Estimates, from a fitted model

Table. ML-estimated volume per atom V₀ [Å^3].
ErFe5.9Ni0.1Sn6: 17.07
Cs2ZrPt3Se6: 28.0
Li3MnO4: 9.52
CrH6C2Se2NO8: 11.16
Ni2SrF6 (P42/mnm): 13.16
Tl5InGeSe6: 28.9
BeAlH5: 9.50
K3EuI6: 45.3
YbNi2Sn2: 19.06
K2TlBiBr6: 36.4
Mn2Al0.54B2Ru0.46: 9.70
TlBiPd2S4: 22.0
KIOF4: 17.32
Ag2Al2GeS6: 21.4
TaFeTe5: 26.4
Na2Sr3Ga6ReO15: 14.01
Rh2WS6 (P42/mnm): 17.11
CoAgH4SO6F: 10.15
KBa3Ca4V7Ni3O28: 13.63
C4SN2Cl2O4: 16.24
Ga3Br7: 32.2
Sc2Ti3NiO10: 10.96
C6H7O4NIBr: 12.64
Sr2NbAg3O6 (C2/m): 16.24